At the ML-r²SCAN on a learned potential's paths level, copper vacancy (V(Cu)) diffusion in orthorhombic copper germanide (space group No. 59) (path: the easiest) shows a diffusion barrier of 0.5 eV.

At the ML-r2SCAN level, MgPt3Al3 (space group R3m) shows a ρ(300 K) of 11 μΩ cm.

According to ML-r2SCAN, Nb4N5/Si(110) has an interface energy E_int of 1.4 J m⁻².

At the ML-r2SCAN level, the crystalline PdV/HfO2 interface, interfacial oxygen 2 nm⁻² (remark: a learned potential made the glass) shows an unrelaxed interfacial separation energy per unit area of 3.0 J m⁻².

According to ML-r²SCAN+D3, a-Ge29Si3Sb32Te18S18 (remark: a learned potential made the glass) has a predicted E_gap (excl. tail states) of 1.1 eV.

At the ML-r2SCAN level, trigonal Na17Nb2TlO15 (space group No. 149) shows a total (electronic + ionic) dielectric constant of 9.

At the ML-HSE06 level, CaGaN (space group P4/nmm) shows a predicted VBM–CBM gap of 0.0 eV.

According to ML-HSEsol, K2Mg3SnP4 (space group Cm) (remark: without LO-TO splitting) has an ω_max(Γ) of 386 cm^-1.